A fitted model's guesses for materials that may not exist

With ML-r²SCAN+rVV10, we obtain for Fm-3m CaF2(110) on F-43m InP(110) (remark: this method failed a lab check) an ideal work of separation of 0.59 J/m^2. With ML-r²SCAN, we obtain for Sr3Ga2(SO3)6 (space group R-3c) a hole effective mass mp* of 19.1 m_e. With ML-r²SCAN, we obtain for amorphous zinc aluminum indium oxide (Al/(Zn+Al+In) = 0.28, In/(Zn+Al+In) = 0.1) (remark: a learned potential made the glass) a static relative permittivity of 11.4. With ML-HSE06+SOC, we obtain for the GeSn (12.5% Sn)/Si0.21875Ge0.6875Sn0.09375 heterojunction, (001) orientation, at the in-plane lattice constant of Si0.5Ge0.5 (remark: this method failed a lab check) a valence-band edge of Ge0.875Sn0.125 above that of Si0.21875Ge0.6875Sn0.09375 of 0.26 eV. Calculations on an Al atom occupying an In lattice site in In2 Mg1 O5 (space group Pbca) with an ML model of the study of a defect (r²SCAN, against HSE06's band edges) (remark: further charges may be stable) yield a defect formation energy at mid-gap under the most favorable growth conditions of 0.64 eV. Calculations on As1 Ga1 Mn2 Rh4 (space group P4/mmm) with ML-r²SCAN yield a shear modulus G of 79 GPa. With ML-r²SCAN, we obtain for Bi1 Co3 S3 Se3 (space group I4/mmm) an estimated band-gap energy of 0.00 eV. Calculations on Pd(001) on LaInO3(100) (orthorhombic perovskite structure) with ML-r²SCAN+rVV10 with HSE06 band edges yield an n-type Schottky barrier of 2.00 eV.